Nb4N5/AlAs(001) interface
functional: ML-r²SCAN with HSE06 band edges
remark: this method failed a lab check
electron injection barrier: 1.0 eV

BaTiO3(100) (P4mm)/AlInP2(100) (P-4m2) [zincblende (110)] interface
functional: ML-r²SCAN+rVV10
remark: this method failed a lab check
ideal work of separation (W_sep): 1.1 J m-2

interface between a-B0.6Hf0.4O1.7 and InAlAs2
functional: ML-r²SCAN with hybrid band edges
remark: a learned potential made the glass; this method failed a lab check
conduction band offset of B0.6Hf0.4O1.7 with respect to InAlAs2: 2.5 eV

amorphous Si50La47Y3 oxynitride with 27% N
functional: an ML model of a learned potential
mass density: 4.8 g/cc

Ba2V3O9 (P21)
functional: ML-HSE06, on the structure from r²SCAN+U
ε∞: 3.6

La2CuPd (P4/mmm)
functional: ML-r²SCAN
estimated Eg: 0.0 eV

I4/mcm CuAl2(101) on P42/mnm GeO2(100)
functional: ML-r²SCAN+rVV10
remark: this method failed a lab check
ideal work of separation (W_sep): 1.9 J m-2

Ba2Na2HfSe5 (C2/m)
functional: ML-r²SCAN+rVV10
remark: without LO-TO splitting
highest-frequency Γ mode without LO–TO splitting: 222 cm-1

Xe(110) (Fm-3m)/CdSe(11-20) (P63mc) heterointerface
functional: ML-r²SCAN+rVV10 with HSE06 band edges
valence band offset of Xe with respect to CdSe: -2.1 eV

ZrC(100) contact to 1L MoSSe (S side down)
functional: ML-r²SCAN+rVV10 with HSE06 band edges
remark: this method failed a lab check
electron injection barrier: 0.1 eV

NbGa3/BeTe(001) interface
functional: ML-r²SCAN with HSE06 band edges
remark: this method failed a lab check
electron injection barrier: 1.6 eV

CaAlCuNiRh (Cm)
functional: ML-r²SCAN, quasi-harmonic to first order
αV/3 at 300 K (r2SCAN): 12 10⁻⁶/K

Ba5(AsO4)3F (P63/m)
functional: ML-r²SCAN
hole effective mass: 13 m_0

MgBr2(0001) (P-3m1)/InP(110) (F-43m) interface
functional: ML-r²SCAN+rVV10
remark: this method failed a lab check
ideal work of separation (W_sep): 0.2 J m-2

ordered Ge0.4375Si0.5625 (Pm), Zn_Ge, optimal growth conditions for forming the defect
functional: ML-r²SCAN with HSE06 band edges
remark: further charges may be stable
E_form (EF at midgap): 1.1 eV

(110)-oriented CdCaCl4 surface (I41/a)
functional: ML-r²SCAN
E_surf: 0.3 J m-2